Learned estimates of DFT results for possibly hypothetical materials (not first-principles results)

Task: estimate the ML-r2SCAN result for In in the Au matrix (T = 750 K).
Answer: ΔG_seg at grain boundaries -0.24 eV

Task: estimate the ML-r2SCAN result for Li in the Pt matrix (T = 450 K).
Answer: ΔG_seg at grain boundaries 0.00 eV

Q: What does ML-r2SCAN give for La in the Ni matrix (T = 600 K)?
A: The ΔG_seg at grain boundaries is -2.20 eV.

Q: What does ML-r2SCAN give for O in Ti at 850 K?
A: The ΔG_seg at grain boundaries is -0.07 eV.

Task: estimate the ML-r2SCAN result for H in the Ni matrix (T = 750 K).
Answer: ΔG_seg at grain boundaries -0.27 eV

Q: What does ML-r2SCAN give for K in the Co matrix (T = 600 K)?
A: The ΔG_seg at grain boundaries is -1.88 eV.

Q: What does ML-r2SCAN give for Tl in the Cu matrix (T = 750 K)?
A: The ΔG_seg at grain boundaries is -0.73 eV.

Q: What does ML-r2SCAN give for Zr in the Ag matrix (T = 600 K)?
A: The ΔG_seg at grain boundaries is -0.14 eV.

Task: estimate the ML-r2SCAN result for Tl in the Mo matrix (T = 900 K).
Answer: ΔG_seg at grain boundaries -1.31 eV

Q: What does ML-r2SCAN give for O in the Al matrix (T = 900 K)?
A: The ΔG_seg at grain boundaries is -0.29 eV.

Task: estimate the ML-r2SCAN result for F in Ta at 450 K.
Answer: ΔG_seg at grain boundaries -1.48 eV

Task: estimate the ML-r2SCAN result for Tc in the Ru matrix (T = 850 K).
Answer: ΔG_seg at grain boundaries -0.10 eV

Q: What does ML-r2SCAN give for Cd in Ti at 600 K?
A: The ΔG_seg at grain boundaries is -0.26 eV.

Q: What does ML-r2SCAN give for Y in the Ru matrix (T = 750 K)?
A: The ΔG_seg at grain boundaries is -1.10 eV.

Task: estimate the ML-r2SCAN result for Ni in the Rh matrix (T = 600 K).
Answer: ΔG_seg at grain boundaries -0.20 eV

Task: estimate the ML-r2SCAN result for Mn in the Al matrix (T = 750 K).
Answer: ΔG_seg at grain boundaries -0.09 eV

Task: estimate the ML-r2SCAN result for Br in the Ag matrix (T = 450 K).
Answer: ΔG_seg at grain boundaries -0.57 eV

Q: What does ML-r2SCAN give for Tl in the Ti matrix (T = 500 K)?
A: The ΔG_seg at grain boundaries is -0.34 eV.

Task: estimate the ML-r2SCAN result for Al in the Mo matrix (T = 400 K).
Answer: ΔG_seg at grain boundaries -0.26 eV

Q: What does ML-r2SCAN give for I in the Ni matrix (T = 600 K)?
A: The ΔG_seg at grain boundaries is -1.33 eV.

Task: estimate the ML-r2SCAN result for Tc in the Al matrix (T = 400 K).
Answer: ΔG_seg at grain boundaries -0.29 eV

Task: estimate the ML-r2SCAN result for Zn in Pt at 550 K.
Answer: ΔG_seg at grain boundaries 0.01 eV

Task: estimate the ML-r2SCAN result for Li in Cu at 650 K.
Answer: ΔG_seg at grain boundaries -0.24 eV

Task: estimate the ML-r2SCAN result for O in the Au matrix (T = 600 K).
Answer: ΔG_seg at grain boundaries -0.37 eV